However they are worded, all statements below give machine-learned estimates of the named method's results, not calculations or measurements. Some random noise has been added.

ML-estimated r2SCAN meta-GGA | Be on the Ge sublattice at the interface between TiSi and Ge(111) (remark: an idealized interface) | interface segregation energy (lowest-energy interface site minus semiconductor bulk site) | about -0.7 eV
The ML-estimated r2SCAN meta-GGA functional places the relaxed interfacial work of separation for the Co(0001)-on-Ta-terminated tungsten carbide-type TaN(10-11) interface carrying Al at 2.5 atoms per nm² (remark: not checked against measurements) at 4.13 J/m2.
The ML-estimated r2SCAN meta-GGA prediction for the interface segregation energy (lowest-energy interface site minus semiconductor bulk site) of a substitutional Te atom at the buried interface of NiAs-covered SiGe(001) (remark: an idealized interface) is -2.1 eV.
For an interface between Zr5Ge3 and Si(110) containing Mg at a site normally held by Si (remark: an idealized interface), the dopant segregation energy at the ML-estimated r2SCAN meta-GGA level of theory is -3.06 eV.
For the segregation energy (dopant energy at the best interface site minus that inside the semiconductor) of Be5Au on Si(001) with Sb at a site normally held by Si at the interface (remark: an idealized interface), ML-estimated r2SCAN meta-GGA yields -1.0 eV.
For the Pd2Ge (Fe2P type)/Si(111) heterointerface hosting one Se atom in place of a host Si atom (remark: an idealized interface), the ML-estimated r2SCAN meta-GGA segregation energy (minimum dopant energy over interface sites minus its energy within the semiconductor) is -1.5 eV.
The ML-estimated HSE06 hybrid DFT data give the binding energy (positive if they attract) (between neutral defects) for the Cr$_\text{Al}$-Ta$_\text{i}$ complex in B3 AlAs as 2.0 eV.
